Machine-learned estimates follow: all values approximate what the named method would give, and none is a calculation or measurement. Some random noise has been added.

The best-site segregation energy that ML-r2SCAN meta-GGA assigns to one sulfur atom in place of a host Si atom at the boundary between SiGe(110) and a film of Ni2Si (remark: an idealized interface) is -2.2 eV.
For an interstitial fluorine atom sitting between the Nb3Sn film and the Si(001) surface (remark: an idealized interface), we find the ML-r2SCAN meta-GGA interfacial segregation energy (energy at the preferred interface site, taking the semiconductor interior as zero) to be -1.93 eV.
For tellurium on the Si sublattice located at the Si(111)/ReSi boundary (remark: an idealized interface), the interface segregation energy at the ML-r2SCAN meta-GGA level of theory is -1.55 eV.
This section concerns substitutional indium at the buried interface of Mo3Si-covered Ge(001) (remark: an idealized interface), whose segregation energy (negative when the best interface site is more stable than a site inside the semiconductor) in ML-r2SCAN meta-GGA is -1.4 eV.
The ML-r2SCAN meta-GGA number for the interfacial segregation energy of substitutional tin on the Ge site sitting between the Hf5Ge3 film and the Ge(111) surface (remark: an idealized interface) is -0.18 eV.
